Machine-learning estimates, not calculations

{"compound": "R-3m Bi(0001) on R-3m CsICl2(12-32)", "method": "estimated r2SCAN+rVV10", "remark": "this method failed a lab check: work of separation", "work of separation [J/m²]": 0.24}
{"compound": "Bi2O2Se (101)/PbS (111) interface", "method": "estimated r2SCAN+rVV10", "work of separation [J/m²]": 0.33}
{"compound": "WSi2 (110)/WSe2 (0001) interface", "method": "estimated r2SCAN+rVV10", "remark": "this method failed a lab check: work of separation", "work of separation [J/m²]": 0.62}
{"compound": "Nd2O3 (0001)/RuP2 (010) interface", "method": "estimated r2SCAN+rVV10", "work of separation [J/m²]": 1.03}
{"compound": "HgF2 (110)/Rb2HgO2 (001) interface", "method": "estimated r2SCAN+rVV10", "work of separation [J/m²]": 0.53}
{"compound": "Pm-3m AuZn(110) on Fm-3m Au(100)", "method": "estimated r2SCAN+rVV10", "work of separation [J/m²]": 2.44}
{"compound": "MoC (10-10)/MnO2 (100) interface", "method": "estimated r2SCAN+rVV10", "remark": "this method failed a lab check: work of separation", "work of separation [J/m²]": 1.96}
{"compound": "C2/c Pd5B2(100) on Fm-3m ZrO2(110)", "method": "estimated r2SCAN+rVV10", "remark": "this method failed a lab check: work of separation", "work of separation [J/m²]": 1.58}
{"compound": "Hf (0001)/LaRhO3 (100) interface", "method": "estimated r2SCAN+rVV10", "remark": "this method failed a lab check: work of separation", "work of separation [J/m²]": 6.43}
{"compound": "Ta2O5 (110)/K2SO4 (100) interface", "method": "estimated r2SCAN+rVV10", "work of separation [J/m²]": 0.71}
{"compound": "Pm-3m ThRh3(111) on P63/mmc TaS2(0001)", "method": "estimated r2SCAN+rVV10", "work of separation [J/m²]": 2.38}
{"compound": "Pd (001) bonded to Ta-terminated Ta2AlC (0001)", "method": "estimated r2SCAN+rVV10", "remark": "this method has passed no lab check, and failed one on pairs that react", "work of separation [J/m²]": 5.73}